1. LaScS3 (Pnma): ML-r²SCAN+rVV10 direction-averaged coefficient of linear thermal expansion (CLTE) at 300 K 9.6 ×10⁻⁶ K⁻¹
2. junction between Ga$_{0.875}$In$_{0.125}$P and AlP on GaP(001): ML-HSE06 with spin–orbit coupling (remark: this method failed a lab check) conduction band offset E$_c$(AlP) − E$_c$(In$_{0.125}$Ga$_{0.875}$P) -0.58 eV
3. Ce(001) coating on YVO$_4$(110): ML-r²SCAN+rVV10 (remark: this method failed a lab check) reversible work per unit area to separate the interface into two free surfaces 1.84 J/m²
4. CsNaCe2S4 (I-4): ML-r²SCAN+rVV10 predicted VBM–CBM gap 0.77 eV
5. tetragonal Mn$_3$FeGa$_6$ (I4/mmm): ML-r²SCAN, quasi-harmonic to first order average linear CTE at 300 K (r2SCAN) 17.3 ×10⁻⁶ K⁻¹
6. Au(111) coating on LaScO$_3$(001): ML-r²SCAN+rVV10 with HSE06 band edges E$_c$ − E$_F$ at the interface 3.26 eV
7. amorphous Zr$_{0.73}$Hf$_{0.18}$Nb$_{0.09}$O$_{2.045}$: ML-r²SCAN+rVV10 (remark: a learned potential made the glass) formation energy relative to the pure elements -3.60 eV/atom
8. tetragonal BaY$_2$Mg$_2$C$_3$ (P4mm): ML-r2SCAN G 33.0 GPa